Estimates, from a fitted model

Columns: ML-estimated Debye temperature [K]; ML-estimated volume per atom V₀ [Å³]; ML-estimated bulk modulus [GPa]; ML-estimated enthalpy of formation [eV/at.]
FeSn₃ (space group Im3̄), 263 21 79 -0.01
SrGa₀.₁₃Al₀.₈₇Ge, 268 25 50 -0.55
W₇Zr₃, 330 18.2 230 -0.04
CuAl₃Bi₂Te₂, 214 29 48 -0.26
Si₈Co₁₇Cr₁₇Cu₈Fe₁₇Ni₃₃, 452 11.5 180 -0.17
Nb₃Cd₄Al₂, 341 18.2 120 -0.15
NbNi₂In₇, 239 20 90 -0.19
CaCeBi, 188 33 43 -0.9
Ce₂Ga₂Co₂C, 284 17.2 100 -0.56
DyIr₂Ge₂, 262 17.3 160 -0.8
CuSb₂ (space group Fd3̄m), 236 23 71 -0.03
Rb4LaIn20As8, 165 29 35 -0.29
Tb₃MnB₆.₉₅Cd₀.₀₅, 597 11.8 160 -0.62
CrSnTe₃ (space group R3̄), 183 29 33 -0.31
GeW₅N₂, 356 12.6 350 -0.12
Zr6Fe7Al14.72Ni1.28, 487 15.2 140 -0.51
KRe₂O₆, 358 13.6 160 -1.8
Se₇Rh₃, 287 18.5 110 -0.47
Y3Pt4, 223 20 130 -1.2
ScBi₃Pt (space group Cmmm), 141 25 71 -0.51
Fe₃W₄, 384 13.6 290 0.05
Co0.81Rh0.19, 421 11.7 190 -0.02
Au₀.₇₈Ru₀.₂₂ (space group Fm3̄m), 176 16.1 180 0.21
ZrTaTiVGa, 285 17.4 130 -0.30